Formula	Symmetry	Case	Theory	Remark	Result
SrMoO4 (strontium molybdate)	No. 12	cobalt interstitial defect (Co_i)	an ML model of the study of a defect (r2SCAN, against HSE06's band edges)	further charges may be stable	E_f(defect) at E_F = (E_V + E_C)/2 for the most favorable chemical potentials 1.17 eV
CdPb2O4	No. 57	-	ML-hybrid DFT (HSE06)	-	estimated band gap 1.91 eV
amorphous 63.9SiO2·24.5Y2O3·11.6Al2O3	-	-	ML-hybrid DFT (HSE06)	a learned potential made the glass	estimated gap with tail states 5.71 eV
interface of HgxMg1−xSe (x = 0.6875) with AlxGa1−xAs (x = 0.6875) on GaAs(001)	-	-	ML-HSE06 with spin–orbit coupling	this method failed a lab check	conduction band lineup (Al0.6875Ga0.3125As measured from Hg0.6875Mg0.3125Se) 1.34 eV
MgGa2O4	Pnma	(001) surface	ML-DFT (r2SCAN)	-	surface formation energy 1.15 J/m2
Y2CrS4	Pca21	(010) surface	ML-r2SCAN+rVV10	-	E_vac − E_VBM 5.05 eV
AgGeO(AsO4)	No. 15	-	ML-DFT (r2SCAN)	-	formation enthalpy -1.26 eV/atom
RbBe2(BO3)F2 (RBBF)	No. 167	neutral vacancy on the fluorine sublattice (VF), F-rich	ML-DFT (r2SCAN)	-	energy of formation 7.14 eV